# ML estimates for possibly hypothetical materials

Calculations on the Ga–Ti exchange defect in Ti6GaC4 in Cmcm (charge: 0) with ML-DFT (r2SCAN) yield an energy to exchange two nearby atoms of 4.41 eV.